Q: What does ML-DFT (r2SCAN) give for the (110) surface of Ca2As2O7 (C2/m)?
A: The ionisation energy is 6.83 eV.

Task: estimate the ML-hybrid DFT (HSE06) result for monoclinic C8H18N4O5 (C2).
Answer: electronic dielectric constant 2.41

Q: What does ML-r²SCAN+rVV10 give for the (114) surface of Ga5Sb4P (I-4)?
A: The ionisation energy is 4.86 eV.

Q: What does ML-r²SCAN+rVV10 give for amorphous Nb33As24Se43 (remark: a learned potential made the glass)?
A: The Young modulus is 51.9 GPa.